These calculated values have been blurred a little, so none is exact.

The value we adopt for the approximate hybrid DFT (HSE06) (+1/0) thermodynamic transition level below the conduction band edge of N on C's site next to a vacancy of C in 4H-SiC (P63mc) is 1.6 eV.
For a system consisting of phosphorus on the germanium site neighboring phosphorus on the silicon site (P$_{\mathrm{Ge}}$–P$_{\mathrm{Si}}$) in zinc blende SiGe (long-range-ordered alloy) (remark: P_Ge–P_Si(+2) can rearrange into a lower defect; P_Ge–P_Si can rearrange into a lower defect), the approximate hybrid DFT (HSE06) (+2/+1) thermodynamic transition level below the conduction band edge is about 0.37 eV.
Based on approximate hybrid DFT (HSE06), the (+3/+2) thermodynamic transition level below the conduction band edge for carbon on the aluminum site neighboring fluorine on the oxygen site (C$_{\mathrm{Al}}$–F$_{\mathrm{O}}$) in alpha-Al$_{2}$O$_{3}$ (remark: C_Al–F_O can rearrange into a lower defect) is estimated at about 8.04 eV.
Applied to antisite gallium on the arsenic sublattice neighboring nitrogen on the arsenic site (Ga$_{\mathrm{As}}$–N$_{\mathrm{As}}$) in zinc blende GaAs (F$\bar{4}$3m) (remark: at or just beyond a band edge in HSE06), approximate hybrid DFT (HSE06) gives the (+2/+1) thermodynamic transition level below the conduction band edge as about 1.20 eV.
For an arsenic–gallium divacancy (Vac$_{\mathrm{As}}$–Vac$_{\mathrm{Ga}}$) in CuAu-I ordered InGaAs$_{2}$ (long-range-ordered alloy) (remark: at or just beyond a band edge in HSE06), the (+1/0) thermodynamic transition level below the conduction band edge expected from approximate hybrid DFT (HSE06) is 1.18 eV.
The (0/−1) thermodynamic transition level below the conduction band edge for calcium on the gallium site neighboring magnesium on the gallium site (Ca$_{\mathrm{Ga}}$–Mg$_{\mathrm{Ga}}$) in β-Ga$_{2}$O$_{3}$, according to approximate hybrid DFT (HSE06), is about 2.49 eV.
With approximate hybrid DFT (HSE06), the (+2/0) thermodynamic transition level below the conduction band edge for Hf on Ge's site next to a vacancy of O in alpha-quartz GeO2 (P3121) is 2.72 eV.
With approximate hybrid DFT (HSE06), the (0/−1) thermodynamic transition level below the conduction band edge for lithium on the gallium site neighboring manganese on the gallium site (Li$_{\mathrm{Ga}}$–Mn$_{\mathrm{Ga}}$) in α-GaN is 1.8 eV.
The (−1/−3) thermodynamic transition level below the conduction band edge obtained with approximate hybrid DFT (HSE06) for fluorine on the oxygen site neighboring an oxygen interstitial (F$_{\mathrm{O}}$–O$_{\mathrm{i}}$) in ferroelectric orthorhombic HfO$_{2}$ (remark: F_O–O_i(-1) has rearranged away from the named sites; the host may rearrange around F_O–O_i(-3)) is about 0.89 eV.
The (+2/+1) thermodynamic transition level below the conduction band edge that approximate hybrid DFT (HSE06) assigns to gallium on the aluminum site neighboring a nitrogen interstitial (Ga$_{\mathrm{Al}}$–N$_{\mathrm{i}}$) in wurtzite AlN (P6$_{3}$mc) is about 4.9 eV.
Note on Si on Al's site next to Ti on Al's site in wurtzite AlN (P63mc) (remark: at or just beyond a band edge in HSE06): (−1/−2) thermodynamic transition level below the conduction band edge with approximate hybrid DFT (HSE06) is about 0.23 eV.
What does approximate hybrid DFT (HSE06) give for the (+1/0) thermodynamic transition level below the conduction band edge of carbon on the silicon site neighboring copper at an interstitial site (C$_{\mathrm{Si}}$–Cu$_{\mathrm{i}}$) in alpha-quartz SiO$_{2}$ (remark: C_Si–Cu_i can rearrange into a lower defect)? 2.9 eV.
In the approximate hybrid DFT (HSE06) description of lanthanum on the hafnium site neighboring hydrogen at an interstitial site (La$_{\mathrm{Hf}}$–H$_{\mathrm{i}}$) in HfZrO$_{4}$ (Pc, long-range-ordered alloy), the (0/−2) thermodynamic transition level below the conduction band edge is about 1.85 eV.
For oxygen on the nitrogen site neighboring a silicon vacancy defect (O$_{\mathrm{N}}$–Vac$_{\mathrm{Si}}$) in β-Si$_{3}$N$_{4}$ (remark: the host may rearrange around O_N–v_Si(-1); O_N–v_Si can rearrange into a lower defect), the approximate hybrid DFT (HSE06) (−1/−3) thermodynamic transition level below the conduction band edge is about 3.0 eV.
Our approximate hybrid DFT (HSE06) estimate of the (+2/0) thermodynamic transition level below the conduction band edge for phosphorus on the silicon site neighboring hydrogen at an interstitial site (P$_{\mathrm{Si}}$–H$_{\mathrm{i}}$) in α-quartz SiO$_{2}$ (remark: P_Si–H_i(+2) is lower with its parts further apart) is about 5.1 eV.
The approximate hybrid DFT (HSE06) data give the (+3/+2) thermodynamic transition level below the conduction band edge for chlorine on the carbon site neighboring antisite silicon on the carbon sublattice (Cl$_{\mathrm{C}}$–Si$_{\mathrm{C}}$) in 4H-SiC as 1.07 eV.
Note that the approximate hybrid DFT (HSE06) (+1/0) thermodynamic transition level below the conduction band edge for titanium on the hafnium site neighboring hydrogen at an interstitial site (Ti$_{\mathrm{Hf}}$–H$_{\mathrm{i}}$) in HfO$_{2}$ (Pca2$_{1}$) is about 2.2 eV.
Checked the approximate hybrid DFT (HSE06) (−2/−4) thermodynamic transition level below the conduction band edge for Mg on Zr's site next to Sr on Zr's site in monoclinic ZrO2 (P21/c) (remark: the host may rearrange around Mg_Zr–Sr_Zr(-2)) and got about 3.13 eV.
